Rough figures, taken from calculations and perturbed at random

At the approximate HSE06 hybrid DFT level, a defect pair of a substitutional Sc impurity at the Hf site and a substitutional Ti impurity at the Hf site (Sc_Hf–Ti_Hf) in hafnium oxide (HfO2) in Pca2_1, #29 shows a (-3/-2) charge transition level above the VBM of 5.89 eV.
According to approximate HSE06 hybrid DFT, v_Ga-mediated Sc_Ga diffusion in β-gallium oxide (-3 charge state) (remark: r2SCAN's barrier changed by -0.47 eV from the smaller supercell to the larger, so it may not be converged in the cell's size) has a migration energy along [0 1 0] of 1.61 eV.
At the approximate HSE06 hybrid DFT level, a defect pair of a substitutional B impurity at the C site and a substitutional Be impurity at the Si site (B_C–Be_Si) in 4H-silicon carbide in P6_3mc, #186 (remark: B_C–Be_Si can rearrange into a lower defect) shows an association energy (positive means attraction) for B_C⁻¹ + Be_Si⁻² -> (B_C–Be_Si)⁻³ of -1.42 eV.
According to approximate HSE06 hybrid DFT, a defect pair of a substitutional N impurity at the O site and an interstitial H atom (N_O–H_i) in rhombohedral lanthanum aluminate in R-3c, #167 has an association energy (positive means attraction) for N_O⁺⁴ + H_i⁺¹ -> (N_O–H_i)⁺⁵ of -0.54 eV.